Estimates, from a fitted model

# ML-estimated c-axis length [nm]; ML-estimated highest phonon frequency [wavenumbers]; ML-estimated formation enthalpy [eV/atom]; ML-estimated room-temperature thermal conductivity [W m⁻¹ K⁻¹]; ML-estimated volume per atom V₀ [Å³]
RbCdFeF6 (P-31c): 0.95 558 -2.64 1.88 16.05
GdP3 (I4/mmm): 0.72 451 -0.88 3.03 19.71
Ti5Si3N (No. 193): 0.56 568 -1.08 15.7 13.70
Cu2Ho0.99Dy0.01Si2 (I4/mmm): 1.05 455 -0.59 51 15.57
Sc2Ga2FeNi5 (No. 127): 0.53 295 -0.51 14.2 13.56
Er2Ti2S2O5 (I4/mmm): 2.27 669 -3.19 2.90 14.64
Ta9Sn12O20F29 (I4/m): 0.65 844 -2.71 1.33 15.74
Na5Cd16Au10 (No. 176): 0.443 184 -0.25 44.9 21.2
Gd3Au2 (I4/mcm): 0.69 142 -0.71 4.22 25.9
ErV2 (P6/mmm): 0.61 269 0.02 9.1 18.76
Ti2.576Al1.364Si0.051Ge0.009 (No. 194): 0.56 378 -0.36 7.0 16.62
Mn0.24Pb0.11In0.44Bi2.15Te4 (No. 166): 4.66 151 -0.25 0.73 32.5
K3H24RuBr6N12 (R-3c): 1.06 2829 -0.37 1.50 12.48
Mn0.21Mg0.79TiO3 (R-3): 1.35 750 -3.18 3.83 10.62
Al0.5Ga2.5Ni2 (No. 164): 0.498 326 -0.48 67 13.67
Mn2.9Sn0.1O4 (No. 141): 1.05 654 -2.04 4.25 10.97
Er2Al6Si4Au (R-3m): 3.49 404 -0.46 25.8 19.50
ErCo10V2 (No. 139): 0.67 316 -0.12 18.0 12.31
RuPt8 (No. 139): 0.479 193 0.03 41.0 14.90
MoS0.51Se1.19Te0.32 (P63/mmc): 1.54 431 -0.73 14.4 20.3
Mg5Sn2 (R-3m): 1.30 245 -0.20 11.2 24.6
InNi0.6Cu1.4 (No. 194): 0.55 251 -0.09 63 14.70
ErNi2B2 (No. 139): 0.96 711 -0.57 26.5 11.83
Ag1.56Cu0.4S (P43212): 0.80 307 -0.16 0.318 18.47